ML-HSE06 on a learned potential's paths predicts that Mg_{i} diffusion in Mg3CrN4 (space group Pmn21, #31) (ion charge: 2, path: the easiest) has a migration energy of 0.59 eV.